According to ML-r²SCAN+rVV10, PtGe2Se2S2 in C2/m has a vibrational free energy (298 K) of -12 meV/atom. At the ML-r²SCAN level, BaPd$_2$Si in Cmcm, no. 63 shows a reflectance (dip in reflectance) of 35.9 %. At the ML-r²SCAN level, AlCaIn$_5$ in R3m, no. 160 shows a volume of 26.1 Å³ per atom. According to ML-r²SCAN, the (112) facet of LaO$_4$P in Pnma, no. 62 has an estimated gap at face of 4.67 eV.